# Neural-network predictions for known or invented materials

triclinic Cd₂Cu₃Pt₃ intermetallic in P-1, (101) facet | ML-PBEsol | E_vac − EF: 4.67 eV
cubic Y₃GaC (yttrium gallium carbide) in Pm-3m, (310) facet | ML-r2SCAN+rVV10 | E_vac − EF: 2.90 eV